Task: estimate the ML-DFT-r2SCAN result for hexagonal In3PdIrTi3 (space group P-6, No. 174).
Answer: ρ·λ 23.2 ×10⁻¹⁶ Ω m²

Q: What does ML-DFT-r2SCAN give for orthorhombic Ga3Sc2Y3 (space group Immm, No. 71)?
A: The ρ·λ is 23.0 ×10⁻¹⁶ Ω m².

Task: estimate the ML-DFT-r2SCAN result for Hf6FeSb2 (space group P-62m).
Answer: ρ·λ 21.8 ×10⁻¹⁶ Ω m²

Q: What does ML-DFT-r2SCAN give for hexagonal Zr21Rb2O6N18 (space group P-62m, No. 189)?
A: The ρ·λ is 28.4 ×10⁻¹⁶ Ω m².

Task: estimate the ML-DFT-r2SCAN result for monoclinic Sb7Cu4Se12 (space group C2/m, No. 12).
Answer: ρ·λ 71 ×10⁻¹⁶ Ω m²

Task: estimate the ML-DFT-r2SCAN result for hexagonal InPdLa (space group P-62m, No. 189).
Answer: ρ·λ 17.1 ×10⁻¹⁶ Ω m²

Q: What does ML-DFT-r2SCAN give for tetragonal In4PtMg (space group I4/mcm, No. 140)?
A: The ρ·λ is 17.6 ×10⁻¹⁶ Ω m².

Task: estimate the ML-DFT-r2SCAN result for orthorhombic RuSnY2 (space group Pnma, No. 62).
Answer: ρ·λ 34.9 ×10⁻¹⁶ Ω m²

Q: What does ML-DFT-r2SCAN give for hexagonal Ga3Sn3Li10 (space group P-62m, No. 189)?
A: The ρ·λ is 34.8 ×10⁻¹⁶ Ω m².

Q: What does ML-DFT-r2SCAN give for tetragonal Mg2Pt4IGa3 (space group P-4m2, No. 115)?
A: The ρ·λ is 20.6 ×10⁻¹⁶ Ω m².

Task: estimate the ML-DFT-r2SCAN result for tetragonal Pu6IrMg (space group P4/mmm, No. 123).
Answer: ρ·λ 29.3 ×10⁻¹⁶ Ω m²

Q: What does ML-DFT-r2SCAN give for orthorhombic In2Ir2Zr (space group Pmmn, No. 59)?
A: The ρ·λ is 16.4 ×10⁻¹⁶ Ω m².

Task: estimate the ML-DFT-r2SCAN result for monoclinic Cu38Ni6Sn3Ge14Mo12 (space group C2/m, No. 12).
Answer: ρ·λ 22.2 ×10⁻¹⁶ Ω m²

Q: What does ML-DFT-r2SCAN give for LaRh2B2C (space group I4/mmm)?
A: The ρ·λ is 14.9 ×10⁻¹⁶ Ω m².

Q: What does ML-DFT-r2SCAN give for SrMn2SnGe (space group P4/nmm)?
A: The ρ·λ is 51.4 ×10⁻¹⁶ Ω m².

Task: estimate the ML-r²SCAN+U result for cubic Ni7CaO12 (space group Im-3, No. 204).
Answer: ρ·λ 28.8 ×10⁻¹⁶ Ω m²